Compound & Space group & Method & Reflectance (450 nm) [%] \\
\hline
La$_{3}$Sc$_{4}$Si & R$\bar{3}$m & ML-r²SCAN & 57.0 \\